Estimates for ideal, clean interfaces

We ran ML-estimated r2SCAN+rVV10 on NaTl-type LiGa(100) on orthorhombic Cs₂P₃(001) (remark: this method failed a lab check: work of separation) and found that its W_sep is 0.28 J m⁻².
When cubic Ni₃Ge(110) on hexagonal WSe₂(0001) is calculated with ML-estimated r2SCAN+rVV10 (remark: this method failed a lab check: work of separation), the W_sep is 1.43 J m⁻².